Q: What does ML-DD-RSH-CAM give for a native O interstitial in Ga3Fr2B3O10 in P-1 (remark: further charges may be stable)?
A: The transition level ε(0/-) measured from the VBM is 4.84 eV.

Task: estimate the ML-r2SCAN+rVV10 with HSE06 band edges result for Ba-site K in Ba3P2Se8 in P21/c (remark: further charges may be stable).
Answer: transition level ε(0/-) measured from the VBM 0.29 eV

Q: What does ML-r2SCAN with HSE06 band edges give for Ge-site Al in Sr3GeO5 in P4/ncc (remark: further charges may be stable)?
A: The transition level ε(0/-) measured from the VBM is 0.96 eV.

Task: estimate the ML-DFT-HSE06 result for Ga on As's site in K8As2Te in Immm (remark: further charges may be stable).
Answer: transition level ε(0/-) measured from the VBM 1.22 eV

Task: estimate the ML-r2SCAN with HSE06 band edges result for Zr on Y's site in Y2Hf2O5Se2 in I4/mmm (remark: further charges may be stable).
Answer: transition level ε(0/-) measured from the VBM 2.97 eV

Q: What does ML-DFT-HSE06 give for O-site N in Ti2In2O7 in C2/m (remark: further charges may be stable)?
A: The transition level ε(0/-) measured from the VBM is 2.13 eV.

Task: estimate the ML-DFT-HSE06 result for an Ac antisite on the Ce site in CeZnAc2O6 in P21/c (remark: further charges may be stable).
Answer: transition level ε(0/-) measured from the VBM 0.43 eV

Task: estimate the ML-DFT-HSE06 result for Al-site Mg in Al4SbAs3 in P-43m (remark: further charges may be stable).
Answer: transition level ε(0/-) measured from the VBM 0.14 eV

Task: estimate the ML-DD-RSH-CAM result for a Te vacancy in GaLiTe2 in Pna21 (remark: further charges may be stable).
Answer: transition level ε(0/-) measured from the VBM 2.05 eV

Q: What does ML-r2SCAN with HSE06 band edges give for Se on I's site in EuV2O6(IO3) in Pm (remark: further charges may be stable)?
A: The transition level ε(0/-) measured from the VBM is 2.18 eV.

Q: What does ML-DD-RSH-CAM give for Se-site Bi in B14Se5 in P21/m (remark: further charges may be stable)?
A: The transition level ε(0/-) measured from the VBM is 1.62 eV.

Q: What does ML-DFT-HSE06 give for O-site Br in Ge2SiO6 in C2/c (remark: further charges may be stable)?
A: The transition level ε(0/-) measured from the VBM is 4.12 eV.